Estimates, from a fitted model

The ML-estimated formation enthalpy of FeU2Te6 is -0.69 eV/atom.